Ru4Si5O20 (space group C2) by ML-HSE06 → predicted electronic band gap 1.82 eV